According to ML-HSE06 with spin–orbit coupling, the Si$_{0.75}$Ge$_{0.25}$/Si$_{0.90625}$Ge$_{0.09375}$ heterojunction, pseudomorphic on Si$_{0.25}$Ge$_{0.75}$(110) (remark: this method failed a lab check) has a conduction band offset (Si$_{0.90625}$Ge$_{0.09375}$ relative to Si$_{0.75}$Ge$_{0.25}$) of -0.10 eV.

At the ML-HSE06 with spin–orbit coupling level, the In$_{0.375}$Ga$_{0.625}$As$_{0.0625}$Sb$_{0.9375}$/Al$_{0.375}$Ga$_{0.625}$As$_{0.5625}$Sb$_{0.4375}$ heterojunction, pseudomorphic on GaSb(001) (remark: this method failed a lab check) shows a conduction band offset (Al$_{0.375}$Ga$_{0.625}$As$_{0.5625}$Sb$_{0.4375}$ relative to In$_{0.375}$Ga$_{0.625}$As$_{0.0625}$Sb$_{0.9375}$) of 0.05 eV.